Estimates, from a fitted model

# ML-estimated average volume per atom [Å³ per atom]; ML-estimated enthalpy of formation ΔH_f [eV atom⁻¹]; ML-estimated thermal conductivity [W/(m K)]
La₈Ta₇S₂₂: 21.1 -1.86 1.4
ZnCd(OCN)₄: 13.62 -0.61 2.4
KSmW₂O₈: 13.59 -2.71 2.6
KP3S8: 24.9 -0.51 1.8
Nd₃Ge₂S₈I: 24.3 -1.51 0.9
Te1.95Se0.05I: 36.8 -0.05 0.73
EuYSi2O7: 12.86 -3.49 4.1
NaTi₂BO₆: 11.06 -2.98 3.0
CaLiHSeO5: 11.42 -1.89 1.8
Zn₂Pt (Fd-3m): 15.76 -0.46 65
Br₁₀Sb₇Se₂₄: 28.9 -0.24 0.76
Tl₃As₀.₉₅Te₀.₀₅S₃: 26.7 -0.34 0.36
LiCu₆Ge₆: 15.07 -0.06 35
rhenium(V) oxide: 12.10 -1.57 57
Ag2GaAlSe4: 24.2 -0.62 0.66
SrCaAl4O8: 12.83 -3.46 3.0
Y2WO4(TeO3)2: 13.52 -2.43 1.5
InFe2Ge4Pt4: 15.83 -0.37 4.7
TbPtTe: 24.0 -1.24 3.5
MgHfAu₂O₄ (P2/m): 13.52 -2.14 6.0
P₁₅O₄F₈ (P2₁/c): 17.60 -1.29 2.2
FeYAl: 18.74 -0.35 7.8
LaH₃Br₃N: 19.71 -1.32 1.3
CaTaGaO₅: 12.86 -2.96 2.9
CaNClO₃: 15.15 -1.47 2.1
KGaN4O12: 13.54 -0.71 1.7
Y₂Ba₂O₅: 17.55 -3.48 1.9
Ba₂YGe₃: 29.2 -0.77 2.5
F₅H₄MnMoO₂: 10.92 -1.98 1.5
PAu₅: 17.18 0.03 30
CsClSF4: 21.8 -1.88 0.71
AlSe₂Br₄N: 31.5 -0.58 0.9